Estimates, from a fitted model

Columns: ML-estimated bulk modulus [GPa]; ML-estimated hardness H [HV]; ML-estimated thermal conductivity [W/(cm K)]
Ni4Sb7.51Sn4.49 is 79 410 0.24
DyMoO₃ is 175 900 0.046
Y₂Co₁₂O₇ is 161 900 0.033
Cl₀.₀₈Br₀.₉₂O₁.₉₇ is 17.8 140 0.019
Pd5C3 is 171 520 0.17
AlB is 137 900 1.8
monoclinic Na₂Zn₃O₄ [C2/c, #15] is 83 390 0.050
Ga₄FeAg₃O₉ is 163 701 0.033
CuHgO₂ is 71 320 0.044
LiNa3(RhO3)2 is 89 568 0.031
Cu₀.₀₇Mg₀.₉₃O is 157 1100 0.13
CeGeO₄ is 171 1000 0.080
BaZr₄Cu₃O₁₂ is 166 1000 0.031
tetragonal SrBiSe₂F [P4/nmm, #129] is 50 130 0.012
V₃N₆O₈ is 18.9 220 0.027
Mg₂.₇₅Cd₀.₂₅Sb₁.₄₉₂₅Bi₀.₄₉₇₅Te₀.₀₁ is 42.3 75 0.011
Mo₇S₂ is 227 707 0.09
Na₆EuCr₄O₁₆ is 45.8 310 0.019
IrPb2O4 is 95 400 0.019
CoFe2As2 is 121 603 0.040
Nb0.85Co0.3Zn0.7Sb is 124 572 0.079
cubic Yb₂Ge₂Te₇ [Fd-3m, #227] is 36.0 190 0.0066
La₂(SO₄)₃ is 57 370 0.026
LaRh₂Ge₂ is 115 570 0.18